Estimates for ideal, clean interfaces

Compound & Theory & Remark & Work of separation [J/m²] \\
\hline
Co$_{2}$AlSi$_{2}$ (0001)/Pd (110) stack & surrogate r2SCAN+rVV10 & - & 4.25 \\
Na (100)/TiO (20$\bar{1}$) stack & surrogate r2SCAN+rVV10 & - & 0.85 \\
NiMnSb (100)/Ni (111) stack & surrogate r2SCAN+rVV10 & - & 3.5 \\
FeSn (20$\bar{2}$1)/ZnCN$_{2}$ (110) stack & surrogate r2SCAN+rVV10 & this method failed a lab check: work of separation & 0.5 \\